formula & space group & case & method & remark & result \\
\hline
tetragonal FeAl$_{4}$Pd$_{4}$ & I4/mmm & (211) surface & ML-r²SCAN & - & surface energy 1.62 J/m^2 \\
tetragonal NbO$_{2}$F (niobium dioxyfluoride) & P4$_{2}$/m & diffusion of interstitial oxygen, ion charge: 2, path: the easiest & ML-HSE06 on a learned potential's paths & - & diffusion barrier 0.83 eV \\
single-layer PdS$_{2}$ supported on PtTe & - & - & ML-r2SCAN+rVV10 with HSE06 band edges & this method failed a lab check & E$_{c}$ − E$_{F}$ at the interface 0.83 eV \\
amorphous Ta77Ba17Ti6 oxide & - & - & ML-r2SCAN+rVV10 & a learned potential made the glass & energy of formation ΔE$_{f}$ -3.13 eV/atom \\
tetragonal V$_{5}$NiTc$_{4}$ & P4/mmm & - & ML-r²SCAN & - & G-modulus 108 GPa \\
tetragonal ZrGeO$_{4}$(001) deposited on tetragonal CoPt(001) & - & - & ML-r2SCAN+rVV10 & this method failed a lab check & work per unit area to separate the interface into two free surfaces 1.99 J/m^2 \\
monoclinic YHfTa$_{2}$TiN$_{3}$O$_{6}$ & C2 & T/K = 300 & ML-r2SCAN+U & - & lattice thermal conductivity κ$_{pure}$ of isotopically pure material 4.1 W m-1 K-1 \\
IrSr4Al2 & R-3m & - & ML-r²SCAN & - & Drude plasma frequency 2.33 eV \\
trigonal Li$_{2}$ZrF$_{6}$(10-10) on trigonal MgBr$_{2}$(0001) & - & - & ML-r2SCAN+rVV10 with HSE06 band edges & - & valence band discontinuity ΔE$_{v}$ (positive if higher in Li$_{2}$ZrF$_{6}$) -2.83 eV \\
triclinic C$_{13}$H$_{21}$BrMgO & P-1 & nitrogen interstitial, Δμ at the growth limit of lowest defect ΔH$_{f}$ & ML-r2SCAN with HSE06 band edges & further charges may be stable & formation energy with the Fermi level at midgap 3.43 eV \\
trigonal MgHgS$_{4}$ & P-3m1 & - & ML-r2SCAN+rVV10 & - & static ε$_{r}$ 12.6 \\
trigonal CaMg$_{2}$Sb$_{2}$ & P-3m1 & - & ML-HSE & - & high-frequency dielectric constant 8.9 \\